According to ML-DD-RSH-CAM, K on the Ba site (K_{Ba}) in monoclinic Ba3P2Se8 [P2_1/c] (remark: further charges may be stable) has an ε(-/0) − E_v of 0.31 eV.
According to ML-r2SCAN, trigonal Sr2MgH6 [P-3m1] has a m_e* of 0.50 mₑ.
At the ML-r2SCAN level, triclinic Sc2Nb2ZnC3 [P1] shows a resistivity ρ at 300 K of 57 μΩ-cm.
At the ML-r²SCAN+rVV10 level, Ba4GeCl4 [C2/m] (at 300 K) shows a κ_lat without phonon-isotope scattering of 1.40 W m-1 K-1.
According to ML-r2SCAN, a dilute Ga solute in Rh [Fm-3m] has an enthalpy of solution from the pure element of -1.23 eV.
At the ML-r2SCAN level, rhombohedral Ba4Cr2WMoO12 [R-3m] shows an enthalpy of formation of -2.79 eV/atom.
According to ML-HSE06, the (010) surface of KB4Pb3O6F7 [Cc] (from the bulk band edges) has an ionization energy of 7.67 eV.
According to ML-r²SCAN+rVV10, the (110) facet of cubic Na2S [Fm-3m] (from the bulk band edges) has an ionization energy of 4.99 eV.